Formula	Method	Remark	n-type barrier height [eV]
Ni3Ge in contact with ZnTe (110)	ML-r²SCAN with HSE06 band edges	this method failed a lab check	1.06
NiP3 in contact with Ge (110)	ML-r²SCAN with HSE06 band edges	this method failed a lab check	0.42
VB2 in contact with c-BN (001)	ML-r²SCAN with HSE06 band edges	this method failed a lab check	2.84
Nb3Ga in contact with SiGe (110)	ML-r²SCAN with HSE06 band edges	this method failed a lab check	0.52